ML estimates for real and hypothetical materials:

Task: estimate the ML-r2SCAN+rVV10 result for La(001) on a Ta2O5(100) substrate (remark: this method failed a lab check).
Answer: reversible work per unit area to separate the interface into two free surfaces 2.23 J/m^2

Q: What does ML-r2SCAN+rVV10 give for TiN(001) on S-ended Ti2SC(0001) (211 MAX structure) (remark: this method failed a lab check)?
A: The reversible work per unit area to separate the interface into two free surfaces is 1.58 J/m^2.

Q: What does ML-r2SCAN+rVV10 give for Cu(111) on a C49-type TiSi2(111) substrate (remark: this method failed a lab check)?
A: The reversible work per unit area to separate the interface into two free surfaces is 2.76 J/m^2.

Task: estimate the ML-r2SCAN+rVV10 result for Os(0001) on TiO2(110) (brookite structure) (remark: this method failed a lab check).
Answer: reversible work per unit area to separate the interface into two free surfaces 1.27 J/m^2

Task: estimate the ML-r2SCAN+rVV10 result for Au(001) on WSi2(101) (molybdenum disilicide structure) (remark: this method failed a lab check).
Answer: reversible work per unit area to separate the interface into two free surfaces 2.84 J/m^2

Task: estimate the ML-r2SCAN+rVV10 result for Cu(111) on a Mg-terminated KMgF3(001) substrate (remark: this method failed a lab check).
Answer: reversible work per unit area to separate the interface into two free surfaces 0.49 J/m^2

Task: estimate the ML-r2SCAN+rVV10 result for Ti(0001) on a NiGe(111) substrate (remark: this method failed a lab check).
Answer: reversible work per unit area to separate the interface into two free surfaces 4.04 J/m^2

Q: What does ML-r2SCAN+rVV10 give for W(110) on a MoO3(100) substrate (remark: this method failed a lab check)?
A: The reversible work per unit area to separate the interface into two free surfaces is 2.51 J/m^2.

Task: estimate the ML-r2SCAN+rVV10 result for Re(0001) on an α-cristobalite-type SiO2(101) substrate (remark: this method failed a lab check).
Answer: reversible work per unit area to separate the interface into two free surfaces 0.41 J/m^2

Q: What does ML-r2SCAN+rVV10 give for NiAl(110) on a CdF2(110) substrate (remark: this method failed a lab check)?
A: The reversible work per unit area to separate the interface into two free surfaces is 1.37 J/m^2.

Q: What does ML-r2SCAN+rVV10 give for Fe(110) on CaSnO3(001) (orthorhombic perovskite structure) (remark: this method failed a lab check)?
A: The reversible work per unit area to separate the interface into two free surfaces is 2.58 J/m^2.

Q: What does ML-r2SCAN+rVV10 give for Hf(0001) on SrF2(110) (fluorite structure) (remark: this method failed a lab check)?
A: The reversible work per unit area to separate the interface into two free surfaces is 0.80 J/m^2.

Task: estimate the ML-r2SCAN+rVV10 result for Pd(001) on Ni2B(101) (CuAl2 structure) (remark: this method failed a lab check).
Answer: reversible work per unit area to separate the interface into two free surfaces 4.10 J/m^2

Q: What does ML-r2SCAN+rVV10 give for Au(111) on Sn-ended Ti2SnC(0001) (211 MAX structure) (remark: this method failed a lab check)?
A: The reversible work per unit area to separate the interface into two free surfaces is 1.92 J/m^2.

Q: What does ML-r2SCAN+rVV10 give for Ir(111) on a V2C(111) substrate (remark: this method failed a lab check)?
A: The reversible work per unit area to separate the interface into two free surfaces is 4.52 J/m^2.

Task: estimate the ML-r2SCAN+rVV10 result for Ba(110) on a Ta-terminated Ta2AlC(0001) substrate (remark: this method failed a lab check).
Answer: reversible work per unit area to separate the interface into two free surfaces 2.02 J/m^2

Task: estimate the ML-r2SCAN+rVV10 result for Cd(0001) on a KBr(001) substrate (remark: this method failed a lab check).
Answer: reversible work per unit area to separate the interface into two free surfaces 0.29 J/m^2

Q: What does ML-r2SCAN+rVV10 give for Ru(0001) on a B-terminated TaB2(0001) substrate (remark: this method failed a lab check)?
A: The reversible work per unit area to separate the interface into two free surfaces is 4.64 J/m^2.

Task: estimate the ML-r2SCAN+rVV10 result for Sr(001) on a MgO(001) substrate (remark: this method failed a lab check).
Answer: reversible work per unit area to separate the interface into two free surfaces 0.34 J/m^2

Task: estimate the ML-r2SCAN+rVV10 result for Cr(110) on a MgAl2O4(001) substrate (remark: this method failed a lab check).
Answer: reversible work per unit area to separate the interface into two free surfaces 1.08 J/m^2

Task: estimate the ML-r2SCAN+rVV10 result for Al3Sc(111) on a ZnAl2O4(001) substrate (remark: this method failed a lab check).
Answer: reversible work per unit area to separate the interface into two free surfaces 1.05 J/m^2

Task: estimate the ML-r2SCAN+rVV10 result for CuAu(101) on a PbF2(110) substrate (remark: this method failed a lab check).
Answer: reversible work per unit area to separate the interface into two free surfaces 0.52 J/m^2

Q: What does ML-r2SCAN+rVV10 give for CuAu(101) on a MoO3(100) substrate (remark: this method failed a lab check)?
A: The reversible work per unit area to separate the interface into two free surfaces is 0.66 J/m^2.

Q: What does ML-r2SCAN+rVV10 give for Hf(0001) on a N-terminated Ta2N(0001) substrate (remark: this method failed a lab check)?
A: The reversible work per unit area to separate the interface into two free surfaces is 5.26 J/m^2.

Q: What does ML-r2SCAN+rVV10 give for Pt3Sn(111) on a LiGaO2(100) substrate (remark: this method failed a lab check)?
A: The reversible work per unit area to separate the interface into two free surfaces is 1.85 J/m^2.

Q: What does ML-r2SCAN+rVV10 give for RuAl(110) on Y2Si2O7(111) (thortveitite structure) (remark: this method failed a lab check)?
A: The reversible work per unit area to separate the interface into two free surfaces is 1.07 J/m^2.

Q: What does ML-r2SCAN+rVV10 give for Sr(111) on a Ta2O5(111) substrate (remark: this method failed a lab check)?
A: The reversible work per unit area to separate the interface into two free surfaces is 1.70 J/m^2.

Task: estimate the ML-r2SCAN+rVV10 result for Bi(0001) on BN(0001) (layered boron nitride structure) (remark: this method failed a lab check).
Answer: reversible work per unit area to separate the interface into two free surfaces 0.28 J/m^2

Task: estimate the ML-r2SCAN+rVV10 result for Mo(110) on a SnO2(100) substrate (remark: this method failed a lab check).
Answer: reversible work per unit area to separate the interface into two free surfaces 3.60 J/m^2

Q: What does ML-r2SCAN+rVV10 give for NiAl(110) on BaO(110) (rock salt structure) (remark: this method failed a lab check)?
A: The reversible work per unit area to separate the interface into two free surfaces is 1.39 J/m^2.

Task: estimate the ML-r2SCAN+rVV10 result for Cr(110) on a Ta-terminated Ta2B(001) substrate (remark: this method failed a lab check).
Answer: reversible work per unit area to separate the interface into two free surfaces 4.64 J/m^2

Task: estimate the ML-r2SCAN+rVV10 result for CoAl(110) on a SrF2(111) substrate (remark: this method failed a lab check).
Answer: reversible work per unit area to separate the interface into two free surfaces 0.45 J/m^2